{"formula": "CuAlTeSe", "sg": "I212121", "xc": "ML-r2SCAN", "predicted direct gap E_g^dir [eV]": 1.15}
{"formula": "C2H6BF4N5", "sg": "P1", "xc": "ML-r2SCAN+rVV10", "predicted direct gap E_g^dir [eV]": 4.96}
{"formula": "CuMgSnPuO6", "sg": "R-3", "xc": "ML-r2SCAN+U", "predicted direct gap E_g^dir [eV]": 1.15}
{"formula": "Li4PN3", "sg": "Ibca", "xc": "ML-r2SCAN", "predicted direct gap E_g^dir [eV]": 3.71}
{"formula": "MnPbTeO6", "sg": "P-31c", "xc": "ML-HSE06", "predicted direct gap E_g^dir [eV]": 2.67}
{"formula": "Na3Sr4ZnRuO9", "sg": "P21/c", "xc": "ML-HSE06", "predicted direct gap E_g^dir [eV]": 2.83}
{"formula": "Na2SnBr4", "sg": "C2/m", "xc": "ML-HSE06", "predicted direct gap E_g^dir [eV]": 3.18}
{"formula": "Sr2H3F", "sg": "Pmc21", "xc": "ML-r2SCAN", "predicted direct gap E_g^dir [eV]": 4.33}